Rough figures, taken from calculations and perturbed at random.

Evaluating the segregation energy (from the interior of GaAs) for Mn_Ga or Mn_In at the In0.25Ga0.75As/GaAs(001) interface (impurity sheet density 1.56×10¹⁴ cm⁻²) with approximate HSE06 gives about -0.19 eV.
Entry for In substituting for Ge or Si at the Si/Si0.75Ge0.25(001) interface (impurity sheet density 0.83×10¹⁴ cm⁻²) (remark: the alloy is an ordered stand-in): approximate r2SCAN segregation energy (from the interior of Si0.75Ge0.25) = -0.04 eV.
For N in place of Ge or Si at the interface of Si0.5Ge0.5 on Ge(001) (1.55×10¹⁴ per cm²) (remark: another sort of site lies lower; the alloy is an ordered stand-in), the segregation energy (from the interior of Ge) at the approximate HSE06 level of theory is -0.51 eV.
The approximate r2SCAN data give the segregation energy (from the interior of Ge) for As substituting for Ge or Si at the interface of Ge grown on Si0.25Ge0.75(001) (impurity sheet density 0.79×10¹⁴ cm⁻²) (remark: the alloy is an ordered stand-in) as about 0.04 eV.
For Bi in place of Ge or Si at the interface of Ge on Si(111) (1.95×10¹⁴ per cm²), the segregation energy (from the interior of Ge) at the approximate HSE06 level of theory is about -0.21 eV.
For reference, the approximate r2SCAN segregation energy (from the interior of Ge) for a substitutional Mg impurity (Ge or Si site) at the Ge-on-Si(110) interface (impurity sheet density 1.59×10¹⁴ cm⁻²) is about 0.13 eV.
The segregation energy (from the interior of GaN) that approximate r2SCAN assigns to interstitial F at the In0.25Ga0.75N/GaN(0001) interface (impurity sheet density 0.95×10¹⁴ cm⁻²) is about -0.5 eV.
The segregation energy (from the interior of Si0.75Ge0.25) that approximate r2SCAN assigns to zinc occupying Ge or Si lattice sites at the interface of Si0.75Ge0.25 on (001)-oriented silicon (impurity sheet density 0.84×10¹⁴ cm⁻²) (remark: the alloy is an ordered stand-in) is 0.02 eV.
Entry for arsenic occupying Ge or Si lattice sites at the interface of Si0.75Ge0.25 on (110)-oriented silicon (impurity sheet density 1.19×10¹⁴ cm⁻²) (remark: the alloy is an ordered stand-in): approximate r2SCAN segregation energy (from the interior of Si0.75Ge0.25) = about 0.06 eV.
Within the approximate r2SCAN approximation, the segregation energy (from the interior of Ge) for F in an interfacial interstitial site of the Ge-on-Si(110) heterostructure (impurity sheet density 1.59×10¹⁴ cm⁻²) takes the value 0.03 eV.
The segregation energy (from the interior of In0.5Al0.5As) that approximate r2SCAN assigns to Sb_As or Sb_P at the In0.5Al0.5As/InP(001) interface (impurity sheet density 1.43×10¹⁴ cm⁻²) is -0.04 eV.
For the segregation energy (from the interior of InP) of Ge_Al or Ge_In at the In0.5Al0.5As/InP(001) interface (impurity sheet density 0.72×10¹⁴ cm⁻²), approximate r2SCAN yields -0.14 eV.
Our approximate r2SCAN estimate of the segregation energy (from the interior of Si0.75Ge0.25) for the Si/Si0.75Ge0.25(001) heterojunction with H incorporated interstitially at the interface (impurity sheet density 0.83×10¹⁴ cm⁻²) (remark: the alloy is an ordered stand-in) is -0.02 eV.
The approximate r2SCAN number for the segregation energy (from the interior of Si) of a substitutional P impurity (Ge or Si site) at the Ge-on-Si(110) interface (impurity sheet density 0.8×10¹⁴ cm⁻²) is about 0.00 eV.
Next is interstitial fluorine at the interface of GaAs grown on (001)-oriented germanium (impurity sheet density 1.55×10¹⁴ cm⁻²), where approximate r2SCAN puts the segregation energy (from the interior of Ge) at -0.49 eV.
The predicted segregation energy (from the interior of Ge) for Li in an interfacial interstitial site of the Ge-on-Si(001) heterostructure (impurity sheet density 0.84×10¹⁴ cm⁻²), using approximate r2SCAN, is about -0.1 eV.
The approximate r2SCAN prediction for the segregation energy (from the interior of Si0.5Ge0.5) of substitutional Ga on Ge or Si sites at the Si0.5Ge0.5/Ge(001) interface (impurity sheet density 0.78×10¹⁴ cm⁻²) (remark: the alloy is an ordered stand-in) is about -0.17 eV.
In the approximate r2SCAN description of a substitutional Bi impurity (Ge or Si site) at the Ge-on-Si(110) interface (impurity sheet density 1.59×10¹⁴ cm⁻²), the segregation energy (from the interior of Ge) is about 0.08 eV.
